Values estimated by a neural network for known or invented materials:

ML-r²SCAN gives Ag3 Co14 Mg3 Sb1 Se24 Te1 in P$\bar{6}$2m a ΔE$_{f}$ of -0.4 eV atom⁻¹. ML-r2SCAN+U predicts that Mn4Al7Fe4AuO24 in P-4 has a ΔE$_{f}$ of -2.4 eV atom⁻¹. ML-r²SCAN gives In1 Ni2 Zn1 in Fm$\bar{3}$m a compression modulus of 152 GPa. ML-r²SCAN gives amorphous Si$_{0.96}$Al$_{0.04}$O$_{0.56}$N$_{0.95}$ (remark: a learned potential made the glass) a static k value of 7.0. ML-r2SCAN on a learned potential's paths predicts that vacancy-mediated La self-diffusion in Co3 Ga1 La3 in Cmcm (path: the easiest) has an E$_{m}$ of 0.5 eV. ML-r2SCAN+rVV10 gives CdC5FNH5Cl2 in C2/c, #15 (remark: without LO-TO splitting) a highest phonon wavenumber at q = 0 (without LO–TO splitting) of 3362 cm⁻¹. ML-r²SCAN predicts that amorphous Si63Ta21Mg16 oxynitride with 5% N (remark: a learned potential made the glass) has an estimated band gap E$_{g}$ including band-tail states of 3.4 eV. ML-r2SCAN+rVV10 gives In2NaSrI6 in R3 an effective mass (holes) of 4 m_e. ML-r2SCAN+rVV10 with HSE06 band edges predicts that WN(0001) on top of CrSi$_{2}$(10$\bar{1}$0) (remark: this method failed a lab check) has a Schottky barrier Φ$_{n}$ of 1.1 eV. ML-r²SCAN predicts that a (120) slab of Ge2 Nb1 Sc1 in Pmn2$_{1}$ has an adsorption energy E$_{ads}$ of Cl at the r2SCAN level of -1.9 eV. an ML model of a dielectric-dependent hybrid + SOC predicts that the interface of Ba$_{0.5}$Ca$_{0.5}$Hf$_{0.25}$Sn$_{0.75}$O$_{3}$ with LaScO$_{3}$, strained to KNbO$_{3}$ (001) (remark: this method failed a lab check) has a hole barrier from Ba$_{0.5}$Ca$_{0.5}$Hf$_{0.25}$Sn$_{0.75}$O$_{3}$ into LaScO$_{3}$ of -0.8 eV. ML-r²SCAN predicts that a (320) slab of Au3 Mg4 Mn2 Ti6 in Pca2$_{1}$ has a work function of 3.8 eV. ML-r2SCAN+rVV10 gives Li1 Rh1 S1 Te1 in Cc a ΔE$_{f}$ of -0.8 eV atom⁻¹. ML-r²SCAN predicts that Ag2 Au3 Si5 Ti20 in C2 has a shear modulus of elasticity of 73 GPa. ML-r²SCAN gives Sc2ZrN3 in P-3m1 a plasma frequency of 5.1 eV. ML-PBEsol predicts that a (102) slab of Ca5 Pd1 Zr2 in P2$_{1}$/m has a work function of 2.9 eV.